Surrogate-model predictions

Compound & Method & Remark & W$_{sep}$ [J/m^2] \\
\hline
YVO$_4$ (100)/ScVO$_4$ (100) & estimated r2SCAN+rVV10 & - & 1.55 \\
CaH$_2$ (001)/FeAs$_2$ (001) & estimated r2SCAN+rVV10 & - & 1.36 \\
PtSn$_2$ (110)/PrScO$_3$ (001) & estimated r2SCAN+rVV10 & this method failed a lab check: work of separation & 0.97 \\
Re (0001)/V-terminated V$_3$Si (001) (A15 type) interface & estimated r2SCAN+rVV10 & this method has passed no lab check, and failed one on pairs that react & 4.87 \\
ScTe (10$\bar{1}$3)/PdTe$_2$ (0001) & estimated r2SCAN+rVV10 & - & 1.71 \\
ZrSi$_2$ (010)/Cr$_3$C$_2$ (100) & estimated r2SCAN+rVV10 & - & 4.34 \\
TiB$_2$ (10$\bar{1}$2)/AlB$_2$ (10$\bar{1}$1) & estimated r2SCAN+rVV10 & - & 3.71 \\
NiAl (110)/HfSi (111) (FeB type) interface & estimated r2SCAN+rVV10 & this method has passed no lab check, and failed one on pairs that react & 2.85 \\
ZrAl$_3$ (001)/Fe (110) & estimated r2SCAN+rVV10 & - & 3.87 \\
PtSb (10$\bar{1}$0)/SrSn (010) & estimated r2SCAN+rVV10 & - & 1.07 \\
Pm-3m NbRh3(111) on P4/mmm MnIr(101) & estimated r2SCAN+rVV10 & - & 5.08 \\
RuGa$_2$ (001)/RbDyO$_2$ (10$\bar{1}$1) & estimated r2SCAN+rVV10 & - & 0.58 \\